According to ML-r²SCAN+rVV10 with HSE06 band edges, Fm-3m CoSi2(110) on I-42m Zr3GeO8(001) (remark: this method failed a lab check) has a hole barrier of 4.40 eV. According to ML-r²SCAN+rVV10 with HSE06 band edges, ZrMo2(111) on a SrTiO3(110) substrate (remark: this method failed a lab check) has a hole barrier of 3.26 eV. According to ML-r²SCAN+rVV10 with HSE06 band edges, CuTe(001) on a BAs(111)A substrate, lattice match 3 (remark: this method failed a lab check) has a hole barrier of 0.28 eV. At the ML-r²SCAN+rVV10 with HSE06 band edges level, Ta2N(11-2-1) on a SiO2(101) [P42/mnm] substrate (remark: this method failed a lab check) shows a hole barrier of 4.41 eV. According to ML-r²SCAN+rVV10 with HSE06 band edges, Cmcm ZrSi2(010) on Fd-3m Gd2Sn2O7(110) (remark: this method failed a lab check; 4f levels left out) has a hole barrier of 3.73 eV. At the ML-r²SCAN+rVV10 with HSE06 band edges level, Fm-3m PtIn2(111) on P6322 BaAl2O4(0001) (remark: this method failed a lab check) shows a hole barrier of 3.78 eV. According to ML-r²SCAN+rVV10 with HSE06 band edges, TaC(100) on a Cu2HgSiTe4(103) substrate (remark: this method failed a lab check) has a hole barrier of 0.32 eV. According to ML-r²SCAN+rVV10 with HSE06 band edges, Hf(0001) on an AgGaS2(103) substrate (remark: this method failed a lab check) has a hole barrier of 1.68 eV. According to ML-r²SCAN+rVV10 with HSE06 band edges, Cu15Si4(100) on a CaS(100) substrate (remark: this method failed a lab check) has a hole barrier of 2.34 eV. At the ML-r²SCAN+rVV10 with HSE06 band edges level, HoAs(100) on an YNiSb(110) substrate (remark: this method failed a lab check; 4f levels left out) shows a hole barrier of 0.08 eV. According to ML-r²SCAN+rVV10 with HSE06 band edges, I41md NbAs(001) on P63/mmc WSe2(0001) (remark: this method failed a lab check) has a hole barrier of 0.89 eV. According to ML-r²SCAN+rVV10 with HSE06 band edges, Pm-3m PrHg(110) on C2/m AlNbO4(001) (remark: this method failed a lab check; 4f levels left out) has a hole barrier of 4.82 eV. According to ML-r²SCAN+rVV10 with HSE06 band edges, Mg(10-11) on a Tm2O3(110) substrate (remark: this method failed a lab check; 4f levels left out) has a hole barrier of 4.49 eV. At the ML-r²SCAN+rVV10 with HSE06 band edges level, ZrB2(11-20) on a CoO(100) substrate (remark: this method failed a lab check) shows a hole barrier of 1.55 eV. At the ML-r²SCAN+rVV10 with HSE06 band edges level, C2/m Ni3Sn4(100) on P42/mnm Bi2MgO6(110) (remark: this method failed a lab check) shows a hole barrier of 2.00 eV. According to ML-r²SCAN+rVV10 with HSE06 band edges, V3Sn(111) on a CaO(100) substrate (remark: this method failed a lab check) has a hole barrier of 4.06 eV. According to ML-r²SCAN+rVV10 with HSE06 band edges, Cr2AlC(0001) on a Ca2Sn(100) substrate, lattice match 4 (remark: this method failed a lab check) has a hole barrier of 0.24 eV. According to ML-r²SCAN+rVV10 with HSE06 band edges, I4/mcm CoSn2(110) on P63/mmc BaAgSb(0001) (remark: this method failed a lab check) has a hole barrier of -0.36 eV. At the ML-r²SCAN+rVV10 with HSE06 band edges level, RuAl(100) on a BaZrO3(100) substrate (remark: this method failed a lab check) shows a hole barrier of 2.91 eV. At the ML-r²SCAN+rVV10 with HSE06 band edges level, Cmcm SrSn(001) on Fm-3m BaTe(100) (remark: this method failed a lab check) shows a hole barrier of 1.55 eV. According to ML-r²SCAN+rVV10 with HSE06 band edges, W5Si3(110) on a BaCl2(001) substrate (remark: this method failed a lab check) has a hole barrier of 4.17 eV. At the ML-r²SCAN+rVV10 with HSE06 band edges level, Ta2AlC(0001) on a Lu2O3(100) substrate (remark: this method failed a lab check) shows a hole barrier of 3.93 eV. According to ML-r²SCAN+rVV10 with HSE06 band edges, I4/mmm TiH2(101) on P-3m1 BaMg2Sb2(10-11) (remark: this method failed a lab check) has a hole barrier of 0.75 eV. According to ML-r²SCAN+rVV10 with HSE06 band edges, Fm-3m Ag(111) on Pbcn MgNb2O6(010), fit 2 (remark: this method failed a lab check) has a hole barrier of 4.13 eV.